| formula | space group | functional | result |
|---|---|---|---|
| Na₅WO₅ | C2/m | ML-r²SCAN+U shifted to the HSE06 gap | direct optical absorption onset E_onset at 10 μm⁻¹ 2.75 eV |
| CoPtZn4 | P4/mmm | ML-r2SCAN meta-GGA | product of resistivity and mean free path 13.2 ×10⁻¹⁶ Ω m² |